Output of a DFT surrogate.

We ran ML-DFT (r2SCAN) on La₃Mn₂Rh in Cmmm and found that its λ at the reflectance dip is 488 nm.
We ran ML-r2SCAN+rVV10 on RaSrCa2Sb2O in Pbcn (at 300 K) and found that its lattice thermal conductivity κL for 100 nm grains is 1.77 W m-1 K-1.
We ran ML-r2SCAN+rVV10 on the Ba₃In₂O₆(001)/FeGa₃(101) interface and found that its dipole-induced potential shift at the interface is -1.64 eV.
When HfInS₄Y in Imma (at 300 K) is calculated with ML-DFT (r2SCAN), the frequency at which the normalised accumulated lattice thermal conductivity reaches 50% is 36.3 cm^-1.